Formula  Symmetry  Method  Width of the energy range where the principal components of Re ε differ in sign [eV]
Ca2VAuN  P4/mmm, tetragonal  ML-DFT (r2SCAN)  0.000